These calculated values have been blurred a little, so none is exact.

The approximate DFT-HSE06 prediction for the metastable (5-/6-) level's depth below the conduction band minimum of a defect pair of boron replacing beryllium and boron replacing beryllium in wurtzite BeO (remark: B_Be–B_Be(-6) has rearranged away from the named sites; some electrons of B_Be–B_Be(-6) may be the host's own; B_Be–B_Be(-6) may not be converged) is about 1.62 eV.
Q: What is the approximate DFT-HSE06 metastable (1+/0) level's depth below the conduction band minimum for Al on Si's site next to a vacancy of O in Si2N2O (Cmc21)? A: 4.06 eV.
If approximate DFT-HSE06 is used for a defect pair of nitrogen replacing oxygen and magnesium replacing titanium in anatase O2Ti (I41/amd), the resulting metastable (4+/3+) level's depth below the conduction band minimum is about 1.9 eV.
For an oxygen–lanthanum divacancy in A-type La2O3 (remark: v_La–v_O(-5) may not be converged), approximate DFT-HSE06 gives the metastable (4-/5-) level's depth below the conduction band minimum as about 0.08 eV.
If approximate DFT-HSE06 is used for a defect pair of carbon replacing oxygen and carbon replacing oxygen in monoclinic HfO2 (remark: a level of C_O–C_O may be missing), the resulting metastable (3-/4-) level's depth below the conduction band minimum is 2.17 eV.
System: a defect pair of scandium replacing hafnium and carbon replacing oxygen in monoclinic ordered Hf0.5Zr0.5O2 (Pc, compositionally ordered alloy); functional: approximate DFT-HSE06; metastable (0/1-) level's depth below the conduction band minimum: 2.35 eV.
Note on a cadmium vacancy in cubic CdTe: metastable (0/1-) level's depth below the conduction band minimum with approximate DFT-HSE06 is 0.96 eV.
Approximate DFT-HSE06 puts the metastable (6+/5+) level's depth below the conduction band minimum for a defect pair of carbon replacing oxygen and carbon replacing oxygen in bixbyite In2O3 (remark: C_O–C_O(+6) may not be converged; a level of C_O–C_O may be missing) at 1.71 eV.
For the metastable (0/1-) level's depth below the conduction band minimum for a defect pair of hydrogen in an interstitial position and calcium replacing aluminum in wurtzite AlN (P63mc), the approximate DFT-HSE06 value is 0.76 eV.
In the case of a defect pair of lanthanum replacing hafnium and carbon replacing oxygen in monoclinic ordered Hf0.5Zr0.5O2 (Pc, compositionally ordered alloy), the metastable (0/1-) level's depth below the conduction band minimum from approximate DFT-HSE06 is about 2.40 eV.
In the approximate DFT-HSE06 description of a defect pair of sulfur replacing oxygen and fluorine replacing oxygen in monoclinic Ga2O3 (remark: the host may rearrange around F_O–S_O(+5); F_O–S_O(+5) may not be converged), the metastable (5+/4+) level's depth below the conduction band minimum is about 2.39 eV.
If approximate DFT-HSE06 is used for a defect pair of scandium replacing hafnium and nitrogen replacing oxygen in monoclinic ordered Hf0.5Zr0.5O2 (Pc, compositionally ordered alloy), the resulting metastable (1-/2-) level's depth below the conduction band minimum is about 3.3 eV.
Approximate DFT-HSE06 puts the metastable (0/1-) level's depth below the conduction band minimum for a defect pair of a magnesium vacancy and nitrogen replacing oxygen in B1 MgO (remark: N_O–v_Mg can rearrange into a lower defect) at about 4.6 eV.
Property: metastable (2+/1+) level's depth below the conduction band minimum; system: a defect pair of a silicon-on-carbon antisite and fluorine replacing carbon in 4H-CSi; approximate DFT-HSE06 value: 2.99 eV.
Property: metastable (5+/4+) level's depth below the conduction band minimum; system: N on O's site next to Y on Hf's site in HfZrO4 (Pc, an ordered alloy) (remark: the host may rearrange around N_O–Y_Hf(+4); N_O–Y_Hf(+4) may not be converged); approximate DFT-HSE06 value: 5.73 eV.
The value we adopt for the approximate DFT-HSE06 metastable (0/1-) level's depth below the conduction band minimum of a defect pair of fluorine in an interstitial position and sulfur replacing oxygen in monoclinic HfO2 (P21/c) (remark: S_O–F_i can rearrange into a lower defect) is about 3.10 eV.
The approximate DFT-HSE06 functional places the metastable (6+/5+) level's depth below the conduction band minimum for a defect pair of an oxygen vacancy and nitrogen replacing oxygen in zircon-type HfO4Si (remark: the host may rearrange around N_O–v_O(+6); N_O–v_O(+6) may not be converged) at about 5.88 eV.
In approximate DFT-HSE06, the metastable (1-/2-) level's depth below the conduction band minimum associated with a defect pair of tin replacing hafnium and sulfur replacing oxygen in baddeleyite-type HfO2 (remark: a level of S_O–Sn_Hf may be missing) is about 1.48 eV.
